Source of all values: a machine-learned model estimating the named method's output, not calculations or measurements. Some random noise has been added.

The value we adopt for the surrogate r2SCAN+rVV10 relaxed film-substrate work of separation of In(101) deposited over F impurities at 2.8e14 cm⁻² on TiSi-ended Mn5Si3-type Ti5Si3(0001) (remark: this method has passed no lab check, and failed one on pairs that react) is about 1.35 J/m².
Property: relaxed adhesion energy (work per area to split the interface, minimized over which surface keeps the impurity); system: Pd(111) in contact with corundum-type In2O3(11-20) across an interface containing C at a coverage of 0.21 ML (remark: this method failed a lab check: a work of adhesion's change between two substrates); surrogate r2SCAN+rVV10 value: 1.50 J/m2.
The surrogate r2SCAN+rVV10 number for the impurity-modified work of separation of the interface between Pt(111) and WO3(010) (monoclinic tungsten trioxide structure) containing Mn at a dose of 2.7e14 cm^-2 (remark: this method failed a lab check: a work of adhesion's change between two substrates) is 0.73 J/m².
The surrogate r2SCAN functional places the interfacial work of separation (both surfaces relaxed, impurity retained by the one that binds it more strongly) for a film of Au(111) on polar orthorhombic hafnia-type ZrO2(110) with 8.7e14 H atoms per square centimetre at the interface (remark: not checked against measurements) at 0.2 J/m2.
Within the surrogate r2SCAN approximation, the work of separation (relaxed separated slabs minus the joined interface, per unit area, with the impurity on its preferred side) for the Ag(111)/CrB-type TaB(101) junction incorporating H at an areal density of 2.5 nm^-2 (remark: not checked against measurements) takes the value about 2.0 J/m².
Method: surrogate r2SCAN; property: relaxed work of separation (cost per unit area of detaching the film, with the impurity on the more favourable face); structure: the Sn(100)/lithium niobate-type LiNbO3(11-20) boundary decorated with 3/4 ML of B (remark: not checked against measurements); value: about 0.3 J/m².
Question: For Zr-ended ZrB2(0001) (aluminium diboride structure) coated with TiN(001), with 1.2e15 F atoms per square centimetre at the boundary (remark: not checked against measurements), what is the interfacial work of separation in surrogate r2SCAN? Answer: about 0.3 J/m2.
